Machine-learning estimates, not calculations

estimated HSE06 predicts that substitutional C on the O site as a nearest neighbour of F at a site normally held by O in fluorite CeO2 (remark: shallow levels aren't counted) has a position of the +3/+1 level above the VBM of 2.24 eV.
ML-HSE06 predicts that the Ti_Hf substitutional defect in the first coordination shell of the Be-on-Hf substitution in monoclinic HfO2 (remark: shallow levels aren't counted) has an energy of the -3/-4 transition above the valence band top of 5.64 eV.
estimated HSE06 gives substitutional lithium on the lanthanum sublattice next to interstitial hydrogen in rhombohedral LaAlO3 (remark: shallow levels aren't counted) a transition level above valence band (+2/+1) of 0.08 eV.
estimated HSE06 predicts that a complex of Zn on the Ga sublattice and Mn substituting for Ga at nearest-neighbour separation in wurtzite GaN (remark: shallow levels aren't counted) has a transition level above valence band (0/-1) of 1.33 eV.
ML-estimated HSE gives a defect pair of a substitutional Be atom and a substitutional vanadium atom in cubic diamond (carbon) (remark: shallow levels aren't counted) a trap level E_t − E_v (+1/0) of 1.49 eV.
ML-predicted HSE06 gives a complex of one Li atom in place of a host Sc atom and interstitial Fe at nearest-neighbour separation in cubic Sc2O3 [Ia-3] (remark: shallow levels aren't counted) a E(-1/-2) − E_VBM of 4.88 eV.
ML-estimated HSE06 predicts that one Cu atom in place of a host Al atom next to one O atom in an interstitial position in α-Al2O3 (remark: shallow levels aren't counted) has a +1/0 charge-state transition energy above the VBM of 1.09 eV.
estimated HSE06 gives the O_C substitutional defect paired with F on the C sublattice at nearest-neighbour distance in 4H-SiC (remark: shallow levels aren't counted) a transition level above valence band (0/-1) of 2.87 eV.
ML-predicted HSE06 gives the nearest-neighbour pair of the Be_Si substitutional defect and substitutional Na on the Si site in alpha-quartz SiO2 (remark: shallow levels aren't counted) a +1/0 level, VBM-referenced of 1.48 eV.
ML-HSE06 predicts that the Re-on-Ga substitution paired with W substituting for Zn at nearest-neighbour distance in crystalline InGaZnO4, with Ga and Zn ordered in rows (remark: shallow levels aren't counted) has a location of ε(+3/+2) above the valence band edge of 2.09 eV.
ML-HSE06 gives the Ag_In-Cr_i complex in zinc-blende InP (remark: shallow levels aren't counted) a 0/-1 level, VBM-referenced of 1.08 eV.
ML-estimated HSE06 gives the Al_Si-Li_i pair in sinoite (Si2N2O) (remark: shallow levels aren't counted) a transition level above valence band (+1/0) of 0.09 eV.
estimated HSE06 predicts that the Mg-on-Si substitution adjacent to the Cd_Si substitutional defect in beta-Si3N4 [P63/m] (remark: shallow levels aren't counted) has a E(0/-1) − E_VBM of 0.95 eV.
ML-predicted HSE06 predicts that the nearest-neighbour pair of Ge on the Mg sublattice and the C_Mg substitutional defect in rock-salt MgO (remark: shallow levels aren't counted) has a ε(-2/-3) − E_V of 6.16 eV.
surrogate HSE06 predicts that a complex of F substituting for O and the Cu_Ge substitutional defect at nearest-neighbour separation in rutile GeO2 (remark: shallow levels aren't counted) has a -1/-2 ionization level above the VBM of 1.99 eV.
ML-estimated HSE06 predicts that Hf on the Zr sublattice directly beside one S atom in place of a host O atom in monoclinic ZrO2 [P21/c] (remark: shallow levels aren't counted) has a transition level above valence band (+2/0) of 1.95 eV.